Estimates, from a fitted model

# ML-estimated coefficient of linear thermal expansion [ppm/°C]; ML-estimated volume per atom [Å³]; ML-estimated Young modulus [GPa]; ML-estimated enthalpy of formation ΔH_f [eV/atom]; ML-estimated highest Raman-active frequency [cm-1]
HNb4CN4 8.6, 10.0, 410, -1.0, 1038
GaKTe2 27.5, 32, 29, -0.8, 227
Zr0.97Sc0.03Ti3 (space group P63/mmc) 8.0, 19.0, 100, -0.04, 227
ScP2 (space group P6/mmm) 10.6, 16.8, 160, -1.0, 413
Fe2N0.728S0.182 (space group No. 182) 16.9, 10.5, 190, -0.16, 646
Zr0.9Y0.1O1.962 8.9, 11.6, 210, -3.8, 743
MgNaP 22.0, 21, 63, -0.77, 331
FeGeO4 7.9, 11.1, 160, -1.7, 830
SnZr3O8 6.2, 11.5, 200, -3.3, 746
Zr0.75Sn0.25W2O8 -7.3, 17.1, 90, -2.5, 1050